Estimates for ideal, clean interfaces

film of PtSi(100) (Pnma) on FeAl3Si2(001) (Pbcn) by surrogate r2SCAN+rVV10 => work of separation W_sep 3.27 J m⁻²
film of Ag2F(01-11) (P-3m1) on CrB(010) (Cmcm) by surrogate r2SCAN+rVV10 => work of separation W_sep 2.7 J m⁻²
film of TaB(010) (Cmcm) on Ta5B6(111) (Cmmm) by surrogate r2SCAN+rVV10 => work of separation W_sep 5.82 J m⁻²
I41/amd Sn(110) on Fd-3m LaMg2(110) by surrogate r2SCAN+rVV10 => work of separation W_sep 2.21 J m⁻²
film of Ta2Se3(10-1) (P21/m) on Ca3SnO(110) (Pm-3m) by surrogate r2SCAN+rVV10 (remark: this method failed a lab check: work of separation) => work of separation W_sep 0.91 J m⁻²
film of CoSn2(101) (I4/mcm) on Tm(0001) (P63/mmc) by surrogate r2SCAN+rVV10 => work of separation W_sep 2.86 J m⁻²
Pbcn Rh2O3(100) on I4/mmm BaO2(001) by surrogate r2SCAN+rVV10 => work of separation W_sep 1.76 J m⁻²
film of Zr2Ni(110) (I4/mcm) on TaB(001) (Cmcm) by surrogate r2SCAN+rVV10 => work of separation W_sep 4.7 J m⁻²
film of ZnTe(100) (F-43m) on SrN6(001) (Fddd) by surrogate r2SCAN+rVV10 => work of separation W_sep 0.39 J m⁻²
film of Li(110) (Im-3m) on KNbO3(010) (Amm2) by surrogate r2SCAN+rVV10 (remark: this method failed a lab check: work of separation) => work of separation W_sep 1.62 J m⁻²
film of Ru2B3(10-10) (P63/mmc) on CdZnTe2(100) (P-4m2) [zincblende (110)] by surrogate r2SCAN+rVV10 (remark: this method failed a lab check: work of separation) => work of separation W_sep 1.17 J m⁻²
Pd(111) bonded to MoSi2(110) by surrogate r2SCAN+rVV10 (remark: this method has passed no lab check, and failed one on pairs that react) => work of separation W_sep 4.16 J m⁻²